Predictions of a model fitted to DFT for materials that may not exist:

Task: estimate the ML-r²SCAN result for amorphous Cu48Ge52 (remark: a learned potential made the glass).
Answer: ΔE<sub>f</sub> 0.23 eV/atom